Task: estimate the ML-DFT (r2SCAN) result for CaCN2 (calcium carbodiimide) (P-1) (remark: without LO-TO splitting).
Answer: highest phonon wavenumber at q = 0 (without LO–TO splitting) 2156 1/cm

Task: estimate the ML-r²SCAN+U result for Li8Te2O9 (P-1) (remark: without LO-TO splitting).
Answer: highest phonon wavenumber at q = 0 (without LO–TO splitting) 756 1/cm